Surrogate-model predictions

| compound | theory | remark | work of separation [J/m²] |
|---|---|---|---|
| ScB12 (111) on top of RuP2 (010) | ML-estimated r2SCAN+rVV10 | this method failed a lab check: work of separation | 3.1 |
| ScSb (100) on top of WC (11-20) | ML-estimated r2SCAN+rVV10 | - | 2.2 |